These calculated values have been blurred a little, so none is exact

We ran approximate HSE06 hybrid DFT on As on B's site next to As on B's site in cubic BAs [F-43m] and found that its pairing energy (positive = bound) for ($\mathrm{As_{B}}$-$\mathrm{As_{B}}$) (q = +2) formed from $\mathrm{As_{B}}$ (q = +1) + $\mathrm{As_{B}}$ (q = +1) is -0.44 eV.
We ran approximate HSE06 hybrid DFT on Cl on S's site next to F on S's site in 2H-MoS2 [P63/mmc] and found that its pairing energy (positive = bound) for n-type limit, E$_{F}$ = E$_{c}$ is 0.42 eV.
We ran approximate HSE06 hybrid DFT on a complex of a boron atom occupying a silicon lattice site and an interstitial potassium atom in low quartz (SiO$_{2}$) and found that its (0/+1) level relative to the valence band maximum is 1.64 eV.
We ran approximate HSE06 hybrid DFT on Ga on As's site next to S on As's site in zinc-blende GaAs [F-43m] and found that its pairing energy (positive = bound) for ($\mathrm{Ga_{As}}$-$\mathrm{S_{As}}$) (q = 0) formed from $\mathrm{Ga_{As}}$ (q = -1) + $\mathrm{S_{As}}$ (q = +1) is 0.15 eV.
We ran approximate HSE06 hybrid DFT on $\mathrm{Mn_{i}}$ diffusion in β-Si$_{3}$N$_{4}$ [P6$_{3}$/m] (q=+2, unpaired electrons: 5) and found that its E$_{mig}$ along [0 0 1] is 0.24 eV.
When vacancy-mediated silicon diffusion on the tantalum sublattice in rock-salt TaC [Fm-3m] is calculated with approximate r2SCAN meta-GGA (remark: The lowest form has the vacancy as far from the guest as the definition allows, so they may repel, and be kept together only by the definition), the migration barrier for 3D percolation is 4.3 eV.
When a complex of a carbon atom occupying an oxygen lattice site and a titanium atom occupying a gallium lattice site in β-Ga$_{2}$O$_{3}$ [C2/m] is calculated with approximate HSE06 hybrid DFT (remark: the host may rearrange around C_O–Ti_Ga(+5); C_O–Ti_Ga(+5) may not be converged), the (+3/+5) level relative to the valence band maximum is 1.42 eV.
When W on Hf's site next to Zr on Hf's site in monoclinic HfO2 [P21/c] is calculated with approximate HSE06 hybrid DFT (remark: some electrons of W_Hf–Zr_Hf(-3) may be the host's own; some electrons of W_Hf(-3) may be the host's own), the pairing energy (positive = bound) for ($\mathrm{W_{Hf}}$-$\mathrm{Zr_{Hf}}$) (q = -3) formed from $\mathrm{W_{Hf}}$ (q = -3) + $\mathrm{Zr_{Hf}}$ (q = 0) is 0.04 eV.